Task: estimate the ML-r²SCAN result for ordered Ta0.5Nb0.5Ge2 (#216).
Answer: imaginary dielectric function ε2 (interband only) at 2 eV 27